# A fitted model's guesses for materials that may not exist

ML-r²SCAN with HSE06 band edges run on SiGe(110) contacted by Au5Sn (remark: this method failed a lab check) finished: Schottky barrier to the conduction band = 0.86 eV
ML-r²SCAN+rVV10 with HSE06 band edges run on monolayer InSe on Cd(10-10) (remark: this method failed a lab check) finished: Schottky barrier to the conduction band = 0.14 eV
an ML model of a learned potential run on amorphous silicon aluminum titanium oxide (Si0.6Al0.33Ti0.07O1.835) finished: mass density (ρ) = 2.37 g cm⁻³
ML-HSE run on amorphous Si76Sc24 oxide (remark: a learned potential made the glass) finished: estimated E_g including tail states = 5.70 eV
ML-r²SCAN run on CsSnAsS4 [No. 74] finished: conduction-band effective mass = 0.43 m_e
ML-HSE run on KSrCaYSe4 [No. 74] finished: estimated band-gap energy = 2.72 eV
ML-r²SCAN with hybrid band edges run on amorphous Mn0.9Hf0.1O1.22N0.52 on 4H-SiC (remark: a learned potential made the glass; this method failed a lab check) finished: CBO (Mn0.9Hf0.1O1.22N0.52 − 4H-SiC) = -0.44 eV
ML-r²SCAN run on amorphous Sn50Zr24Na20Ga6 oxide (remark: a learned potential made the glass) finished: static relative permittivity = 14.8
ML-r²SCAN run on a-Al2O3 covered by Ir3Sb (remark: a learned potential made the glass) finished: unrelaxed work of separation = 0.44 J/m²
ML-r²SCAN run on Hf3InO [No. 63] finished: electrical resistivity at 300 K = 42.4 μΩ·cm
ML-r²SCAN run on YMg16Al12 (321) [No. 217] finished: work function = 3.83 eV
ML-r²SCAN+rVV10 with HSE06 band edges run on Ca4Bi2O(001) [I4/mmm] contacted by Rh(100) [Fm-3m] (remark: this method failed a lab check) finished: Schottky barrier to the conduction band = 0.39 eV
ML-r²SCAN run on a-ZrO2 covered by Mo3Tl (remark: a learned potential made the glass) finished: unrelaxed work of separation = 1.02 J/m²
ML-HSE06+D3 run on Sr(AsF6)2 [P-4m2] finished: formation energy per atom = -2.63 eV per atom
ML-r²SCAN run on Zr6Pd7Sn16 [No. 225] finished: electrical resistivity at 300 K = 93 μΩ·cm
ML-r²SCAN+rVV10 run on Pm-3m CsAu(100) on R-3 NaBiO3(0001) (remark: this method failed a lab check) finished: interfacial work of separation = 0.82 J/m²
an ML model of a dielectric-dependent hybrid with spin–orbit coupling run on interface of Ba0.5Sr0.5HfO3 with SrSnO3, (001) orientation, at the in-plane lattice constant of SrZr0.25Ti0.75O3 (remark: this method failed a lab check) finished: CBO (SrSnO3 − Ba0.5Sr0.5HfO3) = -1.76 eV
ML-r²SCAN run on Sc2S3 [No. 176] finished: r2SCAN-calculated ε_inf = 6.46
ML-r²SCAN run on fcc Pt, single manganese impurity atom finished: solution energy E_sol (elemental solute reference) = -2.15 eV
ML-r²SCAN+rVV10 run on Zr4SnAsTe2 [No. 10] finished: estimated band-gap energy = 0.00 eV
ML-r²SCAN+rVV10 run on Ba4Ta2O9(10-10) [P63/m]/NbAs(101) [I41md], lattice match 2 (remark: this method failed a lab check) finished: interfacial work of separation = 1.00 J/m²
ML-r²SCAN+rVV10 with HSE06 band edges run on monolayer SnSe2 on Au(110) (remark: this method failed a lab check) finished: Schottky barrier to the conduction band = 0.03 eV
an ML model of a dielectric-dependent hybrid with spin–orbit coupling run on interface of KTaO3 with K0.5Ag0.5Ta0.25Nb0.75O3, (001) orientation, at the in-plane lattice constant of SrTiO3 (remark: this method failed a lab check) finished: VBO (KTaO3 − K0.5Ag0.5Ta0.25Nb0.75O3) = -0.63 eV
ML-r²SCAN+U run on ScGeSbP4O18 [No. 14] finished: shear modulus G = 45.0 GPa
ML-PBE0 run on Tm6HfO11 [Cmc21] finished: static ε_r = 13.0
ML-HSE run on Fe3O3(AsO4) [No. 160] finished: estimated band-gap energy = 3.77 eV
ML-r²SCAN run on AcInBiZr [P21/m], (10-4) surface finished: work function = 3.55 eV
ML-r²SCAN run on IrGa2Al [No. 194] finished: estimated band-gap energy = 0.00 eV
ML-r²SCAN run on Ca3MnP3 [No. 44] finished: intraband plasma frequency = 1.78 eV
ML-r²SCAN with hybrid band edges run on amorphous Mg1O0.61As0.26 on 4H-SiC (remark: a learned potential made the glass; this method failed a lab check) finished: CBO (Mg1O0.61As0.26 − 4H-SiC) = -0.72 eV
ML-r²SCAN with HSE06 band edges run on SnS [Pnnm], S vacancy (remark: further charges may be stable) finished: ε(−/0) − E_v = 0.98 eV
ML-GGA-PBEsol run on Cu6AuGe2 (20-21) [No. 189] finished: work function = 4.75 eV